Estimated by a model fitted to DFT

According to ML-predicted r2SCAN+rVV10, Ti(0001) on TiN(110) (rock salt structure) (remark: this method has passed no lab check, and failed one on pairs that react) has an interfacial cleavage energy of 4.6 J m-2.